Estimates for ideal, clean interfaces

With ML-estimated r2SCAN+rVV10, we obtain for diiridium phosphide (100) (Fm-3m)/VIr3(100) (Pm-3m) a work of interfacial separation of 8.1 J/m^2.
Calculations on Ag3Sn(100) (Pmmn)/BiCuS2(001) (Pnma) with ML-estimated r2SCAN+rVV10 (remark: this method failed a lab check: work of separation) yield a work of interfacial separation of 0.8 J/m^2.
Calculations on VTc(110) (Pm-3m)/copper(I) iodide (11-20) (P63mc) with ML-estimated r2SCAN+rVV10 (remark: this method failed a lab check: work of separation) yield a work of interfacial separation of 1.5 J/m^2.
With ML-estimated r2SCAN+rVV10, we obtain for Fm-3m PaN(100) on P63/mmc Zn(0001) a work of interfacial separation of 1.8 J/m^2.
Calculations on TiRe(110) (Pm-3m)/Hf5Te4(100) (I4/m) with ML-estimated r2SCAN+rVV10 yield a work of interfacial separation of 2.2 J/m^2.
With ML-estimated r2SCAN+rVV10, we obtain for P63/mcm Zr5Al3C(10-11) on I4/mmm La2BiO2(103) a work of interfacial separation of 1.9 J/m^2.
Calculations on a nickel monoaluminide (110) coating on titanium monosilicide (110) with ML-estimated r2SCAN+rVV10 (remark: this method has passed no lab check, and failed one on pairs that react) yield a work of separation (WoS) of 2.7 J/m^2.
Calculations on Fm-3m YP(100) on Pnma NiGe(101) with ML-estimated r2SCAN+rVV10 yield a work of interfacial separation of 2.1 J/m^2.
Calculations on cadmium(0001) (P63/mmc)/titanium disilicide (111) (Fddd) with ML-estimated r2SCAN+rVV10 yield a work of interfacial separation of 1 J/m^2.
With ML-estimated r2SCAN+rVV10, we obtain for silver gallium telluride (110) (I-42d)/magnesium fluoride (100) (P42/mnm) a work of interfacial separation of 0.3 J/m^2.
Calculations on silver(111) (Fm-3m)/dimolybdenum nitride (101) (I41/amd) with ML-estimated r2SCAN+rVV10 yield a work of interfacial separation of 2.8 J/m^2.
With ML-estimated r2SCAN+rVV10, we obtain for gadolinium vanadate (100) (I41/amd)/beryllium selenide (111)A (F-43m) a work of interfacial separation of 1.2 J/m^2.